All results below come from a machine-learned surrogate that estimates what the named method would give; none is a calculation or measurement. Some random noise has been added.

The estimated HSE06 number for the pair binding strength (energy by which the neutral pair lies below its separate neutral constituents) of a vacant O site in CeO2 after capturing an interstitial Au atom is 3.5 eV.
Going by estimated HSE06, the pair binding strength (energy by which the neutral pair lies below its separate neutral constituents) for the Nb adatom with the Ru_W substitutional defect as its nearest neighbour in monolayer WSe2 should be 3.2 eV.
Within the estimated HSE06 approximation, the binding energy (neutral pair relative to its separate neutral parts, positive if bound) for N on the Se sublattice adjacent to substitutional Cr on the Zn site in ZnSe (F-43m) takes the value 3.3 eV.
This section concerns GaN containing Bi substituting for Ga and substitutional Sb on the N site as nearest neighbours, whose defect-pair binding energy (all species neutral, positive for attraction) in estimated HSE06 is 0.3 eV.
The estimated HSE06 value of the binding energy (energy released when two neutral defects form a neutral pair) for a single Ru atom replacing Ge paired with the In-on-Ge substitution at nearest-neighbour distance in rutile GeO2 is about 0.86 eV.
Estimated HSE06 neutral-pair binding energy (positive when the pair is more stable than its separate neutral parts) for the nearest-neighbour pair of Pt occupying one Mo site and C on the Se sublattice in monolayer MoSe2: 0.8 eV.
The estimated HSE06 association energy (energy released on pairing, with all species neutral) for a single As atom replacing S and an extra Al atom between lattice sites on neighbouring sites in ZnS (F-43m) is 4.4 eV.
Checked the estimated HSE06 pair binding energy for Si2N2O (Cmc21) containing Sb on the O sublattice and the Mn interstitial as nearest neighbours (remark: all defects neutral) and got about 4.17 eV.
For the H_As substitutional defect and the Ba_In substitutional defect on neighbouring sites in InGaAs2 (P-4m2), the pair stabilization energy (energy saved by combining two neutral defects into a neutral complex) at the estimated HSE06 level of theory is 2.00 eV.
